Learned estimates of DFT results for materials that may not exist (not first-principles results):

When amorphous SiO2/HfO2 with an oxide layer of 50% Sc and 50% Y is calculated with ML-DFT-r2SCAN (remark: a learned potential made the glass; this method failed a lab check; the HfO2 is largely crystalline), the threshold-voltage change (ΔVTH) is -0.26 V.

We ran ML-BEEF-vdW, on RPBE's structures on the (131) surface plane of orthorhombic PbBa₂Sb₂S₃ (#63) and found that its O adsorption energy (BEEF-vdW) is 0.2 eV.